Surrogate-model predictions

Formula; Functional; Remark; Interface separation energy [J/m2]
Fd-3m NdMg2(100) on Pca21 PtGeSe(100); ML-estimated r²SCAN+rVV10; this method failed a lab check: work of separation; 2.56